Properties predicted by machine learning.

crystal, functional, remark, electron barrier from the first layer into the second [eV]
"β-(AlxGa1−x)2O3 (x = 0.625)/β-(AlxGa1−x)2O3 (x = 0.75) heterojunction, (010) orientation, at the in-plane lattice constant of β-Ga2O3", an ML model of a dielectric-dependent hybrid+SOC, this method failed a lab check, 0.18
"SrHfxGe1−xO3 (x = 0.5)/KTaxNb1−xO3 (x = 0.75) heterojunction, (001) orientation, at the in-plane lattice constant of LaAlO3", an ML model of a dielectric-dependent hybrid+SOC, this method failed a lab check, -3.28
"LaScO3/KNbxSb1−xO3 (x = 0.75) heterojunction, (001) orientation, at the in-plane lattice constant of KTaO3", an ML model of a dielectric-dependent hybrid+SOC, this method failed a lab check, -3.21
"β-(AlxGa1−x)2O3 (x = 0.375)/β-Al0.25In0.25Ga1.5O3 heterojunction, (−201) orientation, at the in-plane lattice constant of β-AlGaO3", an ML model of a dielectric-dependent hybrid+SOC, this method failed a lab check, -0.57
KNbO3/KTa0.75Nb0.25O3 on SrSnO3(001), an ML model of a dielectric-dependent hybrid+SOC, this method failed a lab check, 0.42
"β-Al0.25In0.25Ga1.5O3/β-AlInxGa1−xO3 (x = 0.25) heterojunction, (−201) orientation, at the in-plane lattice constant of β-Ga2O3", an ML model of a dielectric-dependent hybrid+SOC, this method failed a lab check, 0.52
"β-Ga2O3/β-AlInxGa1−xO3 (x = 0.25) heterojunction, (010) orientation, at the in-plane lattice constant of β-Al0.25Ga1.75O3", an ML model of a dielectric-dependent hybrid+SOC, this method failed a lab check, 0.61
"SrxPb1−xTiO3 (x = 0.5)/BaxSr1−xTiO3 (x = 0.5) heterojunction, (001) orientation, at the in-plane lattice constant of Sr0.5Pb0.5Zr0.5Sn0.5O3", an ML model of a dielectric-dependent hybrid+SOC, this method failed a lab check, -0.05
PbTiO3/YInO3 on SrTi0.75Ge0.25O3(001), an ML model of a dielectric-dependent hybrid+SOC, this method failed a lab check, 1.61
"PbSnO3/SrZrxSn1−xO3 (x = 0.5) heterojunction, (001) orientation, at the in-plane lattice constant of Sr0.5Ca0.5Hf0.25Sn0.75O3", an ML model of a dielectric-dependent hybrid+SOC, this method failed a lab check, 2.60
Sr0.5Pb0.5Zr0.5Hf0.5O3/KTa0.5Nb0.5O3 on CaHf0.75Ge0.25O3(001), an ML model of a dielectric-dependent hybrid+SOC, this method failed a lab check, -1.70
"CaHfO3/LaAlxSc1−xO3 (x = 0.5) heterojunction, (001) orientation, at the in-plane lattice constant of K0.5Ag0.5TaO3", an ML model of a dielectric-dependent hybrid+SOC, this method failed a lab check, 0.07